Crystal & Space group & Case & Theory & Remark & Ionization potential (IP) [eV] \\
\hline
InVO4 & I41/a & (001) surface, from the bulk band edges & ML-DFT-HSE06 & - & 8.75 \\
BaDy2NiO5 & P4/mbm & (2 0 1) slab, from the bulk band edges & ML-DFT-HSE06 & 4f levels left out & 5.15 \\
Cu(NO3)2 & Pmc21 & (110) surface, from the bulk band edges & ML-DFT-r2SCAN & - & 7.52 \\
Ra5W2O10 & Cc & (0 1 0) slab, from the bulk band edges & ML-r²SCAN+U & - & 2.07 \\
Sr3WN4 & C2/c & (21-1) surface, from the bulk band edges & ML-DFT-HSE06 & - & 3.19 \\
Hf2B2O7 & P-1 & (1 -1 2) slab, from the bulk band edges & ML-DFT-r2SCAN & - & 7.56 \\
BaCa2O3 & P-3m1 & (0001) slab, from the bulk band edges & ML-DFT-HSE06 & - & 2.73 \\
MnTiVSe4 & Cm & (0 1 0) slab, from the bulk band edges & ML-DFT-HSE06 & - & 5.51 \\
Fe2ScSbS5 & P21/c & (001) surface, from the bulk band edges & ML-r²SCAN+rVV10 & - & 5.34 \\
HgAlSbS & R3m & (11-20) surface, from the bulk band edges & ML-DFT-HSE06 & - & 5.19 \\
KCl & Fm-3m & (1 0 0) slab, from the bulk band edges & ML-DFT-HSE06 & - & 7.15 \\
C10H16O2 & Cc & (0 1 0) slab, from the bulk band edges & ML-DFT-r2SCAN & - & 5.50 \\
CsK2Mn(PO4)2 & C2/m & (0 0 1) slab, from the bulk band edges & ML-r²SCAN+U & - & 4.80 \\
BaScF5 & C2/c & (1 1 -1) slab, from the bulk band edges & ML-DFT-HSE06 & - & 9.64 \\
CaHf2O(OH)6·2H2O & P-1 & (0 1 1) slab, from the bulk band edges & ML-DFT-HSE06 & - & 7.02 \\
ScSb3O9 & C222_1 & (1 1 0) slab, from the bulk band edges & ML-DFT-HSE06 & - & 8.82 \\